These calculated values have been blurred a little, so none is exact

- rutile SnO<sub>2</sub> (P4<sub>2</sub>/mnm), diffusion of tin-site niobium via tin vacancies, q = -3: approximate HSE06 migration barrier height along [0 0 1] 3.24 eV
- corundum Al<sub>2</sub>O<sub>3</sub> (R-3c), diffusion of oxygen-site nitrogen via oxygen vacancies, q = -1: approximate HSE06 (remark: At the highest saddle the closed shell isn't the lowest electronic state) 3D migration barrier 5.34 eV
- hexagonal BN (P6<sub>3</sub>/mmc), diffusion of nitrogen-site fluorine via nitrogen vacancies, q = +3: approximate r2SCAN (remark: r2SCAN's barrier changed by -0.39 eV from the smaller supercell to the larger, so it may not be converged in the cell's size; The guest and the vacancy have formal charges of one sign, so they may repel, and be kept together only by the definition; At the highest saddle the closed shell isn't the lowest electronic state) 3D migration barrier 4.46 eV
- polar orthorhombic HfO<sub>2</sub> (Pca2<sub>1</sub>), beryllium interstitial migration, q = +2: approximate HSE06 migration barrier height along [0 0 1] 0.48 eV
- Si2N2O (Cmc21), Zr migration by the interstitial mechanism, orthorhombic, charge +2, unpaired electrons: 2: approximate r2SCAN migration barrier height along [0 0 1] 0.75 eV
- rutile TiO<sub>2</sub> (P4<sub>2</sub>/mnm), diffusion of titanium-site lanthanum via titanium vacancies, q = -5: approximate r2SCAN (remark: The guest and the vacancy have formal charges of one sign, so they may repel, and be kept together only by the definition) 3D migration barrier 2.03 eV
- SiC (P63mc), W migration by the interstitial mechanism, 4H, charge 0: approximate HSE06 E<sub>m</sub> in the (0 0 1) plane 2.88 eV
- Au (Fm-3m), Ru migration by the vacancy mechanism, fcc, on Au's site, paired with a vacancy of Au: approximate r2SCAN 3D migration barrier 1.44 eV
- rutile GeO<sub>2</sub> (P4<sub>2</sub>/mnm), diffusion of oxygen-site chlorine via oxygen vacancies, q = +1: approximate r2SCAN 3D migration barrier 4.59 eV
- ZnTe, phosphorus interstitial migration, q = +1: approximate r2SCAN 3D migration barrier 0.43 eV
- bixbyite Sc<sub>2</sub>O<sub>3</sub> (Ia-3), ruthenium interstitial migration, q = +2: approximate HSE06 (remark: At the highest saddle the closed shell isn't the lowest electronic state; If the spin changes on the way, to 2 unpaired electrons, the barrier in r2SCAN could be as low as 3.01 eV; If the spin changes on the way, to 2 unpaired electrons, the barrier in HSE06 could be as low as 3.08 eV) 3D migration barrier 3.25 eV
- wurtzite BeO (P6<sub>3</sub>mc), silver interstitial migration, q = 0, unpaired electrons: 1: approximate HSE06 E<sub>m</sub> in the (0 0 1) plane 1.62 eV
- La2O3 (P-3m1), Ca migration by the interstitial mechanism, hexagonal, charge +2: approximate r2SCAN E<sub>m</sub> in the (0 0 1) plane 1.65 eV
- tetragonal SnO (P4/nmm), diffusion of oxygen-site chlorine via oxygen vacancies, q = +1: approximate HSE06 E<sub>m</sub> in the (0 0 1) plane 0.96 eV
- rocksalt TaC (Fm-3m), boron interstitial migration: approximate r2SCAN 3D migration barrier 1.38 eV
- MgO, diffusion of magnesium-site lithium via magnesium vacancies, q = -3: approximate r2SCAN (remark: The guest and the vacancy have formal charges of one sign, so they may repel, and be kept together only by the definition) 3D migration barrier 1.7 eV
- bcc Ta (Im-3m), diffusion of tantalum-site niobium via tantalum vacancies: approximate r2SCAN 3D migration barrier 0.32 eV
- zincblende ZnS (F-43m), diffusion of zinc-site lithium via zinc vacancies, q = -3: approximate r2SCAN (remark: The guest and the vacancy have formal charges of one sign, so they may repel, and be kept together only by the definition) 3D migration barrier 1.23 eV
- CdTe, copper interstitial migration, q = +1: approximate r2SCAN 3D migration barrier 0.43 eV
- Ge, tin interstitial migration, q = +2: approximate HSE06 3D migration barrier 1.43 eV
- ZnO (P63mc), Ti migration by the interstitial mechanism, wurtzite, charge +4: approximate r2SCAN (remark: In r2SCAN a form with the displaced host atom further from the guest, or the host further rearranged, lies up to 0.5 eV below the lowest compact form) E<sub>m</sub> in the (0 0 1) plane 1.2 eV
- fluorite-type CoSi<sub>2</sub> (Fm-3m), diffusion of silicon-site boron via silicon vacancies: approximate r2SCAN 3D migration barrier 1.67 eV
- β-Ga<sub>2</sub>O<sub>3</sub> (C2/m), molybdenum interstitial migration, q = +4, unpaired electrons: 2: approximate r2SCAN (remark: r2SCAN's barrier changed by +0.31 eV from the smaller supercell to the larger, so it may not be converged in the cell's size; In r2SCAN a form with the displaced host atom further from the guest, or the host further rearranged, lies up to 0.3 eV below the lowest compact form) migration barrier height along [0 0 1] 1.08 eV
- SrTiO3 (I4/mcm), Cu migration by the interstitial mechanism, tetragonal, charge +2, unpaired electrons: 1: approximate r2SCAN 3D migration barrier 1.71 eV